rhombohedral CuInO<sub>2</sub>(11-20)/tetragonal CdSnAs<sub>2</sub>(110) interface by ML-r²SCAN+rVV10 (remark: this method failed a lab check) → interfacial work of separation 1.06 J m⁻²
scheelite-type CaZnF<sub>4</sub>(112)/CsCl-type TbMg(100) interface by ML-r²SCAN+rVV10 (remark: this method failed a lab check) → interfacial work of separation 2.54 J m⁻²
P213 RhSi(110) on F-43m AlSb(110) by ML-r²SCAN+rVV10 (remark: this method failed a lab check) → interfacial work of separation 1.51 J m⁻²
body-centered cubic Ta(110)/post-perovskite CaPtO<sub>3</sub>(110) interface by ML-r²SCAN+rVV10 (remark: this method failed a lab check) → interfacial work of separation 6.22 J m⁻²
P4/mbm RbAlF4(001) on Fm-3m Li2Se(111) by ML-r²SCAN+rVV10 (remark: this method failed a lab check) → interfacial work of separation 0.24 J m⁻²
cubic ScAl<sub>3</sub>(100)/hexagonal PbI<sub>2</sub>(0001) [4H polytype] interface by ML-r²SCAN+rVV10 (remark: this method failed a lab check) → interfacial work of separation 0.38 J m⁻²
orthorhombic NiGe(101)/trigonal La<sub>2</sub>O<sub>2</sub>S(0001) interface by ML-r²SCAN+rVV10 (remark: this method failed a lab check) → interfacial work of separation 1.16 J m⁻²
cubic CdF<sub>2</sub>(110)/matlockite-type CaHBr(001) interface by ML-r²SCAN+rVV10 (remark: this method failed a lab check) → interfacial work of separation 0.33 J m⁻²
I4/mmm MoSi2(101) on F-43m ZnSe(110) by ML-r²SCAN+rVV10 (remark: this method failed a lab check) → interfacial work of separation 1.01 J m⁻²
orthorhombic CaZrO<sub>3</sub>(010)/rhombohedral RbPrSe<sub>2</sub>(0001) interface by ML-r²SCAN+rVV10 (remark: this method failed a lab check) → interfacial work of separation 0.32 J m⁻²
cubic Fe(100)/cubic LaP(100) interface by ML-r²SCAN+rVV10 (remark: this method failed a lab check) → interfacial work of separation 2.03 J m⁻²
cubic MgPd(110)/cubic SrTiO<sub>3</sub>(110) interface by ML-r²SCAN+rVV10 (remark: this method failed a lab check) → interfacial work of separation 1.37 J m⁻²
Fddd TiSi2(001) on Fm-3m Cu(111), fit 3 by ML-r²SCAN+rVV10 (remark: this method failed a lab check) → interfacial work of separation 3.20 J m⁻²
R-3m Ba3As2O8(01-12) on P4/nmm LaOCl(001) by ML-r²SCAN+rVV10 (remark: this method failed a lab check) → interfacial work of separation 0.51 J m⁻²
I4/mmm Gd2BiO2(101) on Pnma NaMgF3(001) by ML-r²SCAN+rVV10 (remark: this method failed a lab check) → interfacial work of separation 0.89 J m⁻²
orthorhombic Ru<sub>5</sub>Si<sub>3</sub>(010)/monoclinic B<sub>4</sub>C(010) interface by ML-r²SCAN+rVV10 (remark: this method failed a lab check) → interfacial work of separation 4.20 J m⁻²
Cmcm YGe(001) on I-42d AgInTe2(110) by ML-r²SCAN+rVV10 (remark: this method failed a lab check) → interfacial work of separation 1.11 J m⁻²
rock-salt NbN(100)/trigonal La<sub>2</sub>O<sub>3</sub>(01-11) interface by ML-r²SCAN+rVV10 (remark: this method failed a lab check) → interfacial work of separation 1.27 J m⁻²
cubic CdTe(111)B/rhombohedral InSe(0001) interface by ML-r²SCAN+rVV10 (remark: this method failed a lab check) → interfacial work of separation 0.27 J m⁻²
Fm-3m NbC(100) on Pnma CsPbBr3(010) by ML-r²SCAN+rVV10 (remark: this method failed a lab check) → interfacial work of separation 0.67 J m⁻²
I-42d AgInS2(101) on Fd-3m Ge(110) by ML-r²SCAN+rVV10 (remark: this method failed a lab check) → interfacial work of separation 1.17 J m⁻²
body-centered cubic W(110)/cubic Cu<sub>3</sub>NbS<sub>4</sub>(110) interface by ML-r²SCAN+rVV10 (remark: this method failed a lab check) → interfacial work of separation 2.41 J m⁻²
orthorhombic CsPbBr<sub>3</sub>(010)/cubic ZrO<sub>2</sub>(111) interface by ML-r²SCAN+rVV10 (remark: this method failed a lab check) → interfacial work of separation 0.51 J m⁻²
cubic RbF(100)/monoclinic Ga<sub>2</sub>O<sub>3</sub>(100) interface by ML-r²SCAN+rVV10 (remark: this method failed a lab check) → interfacial work of separation 0.58 J m⁻²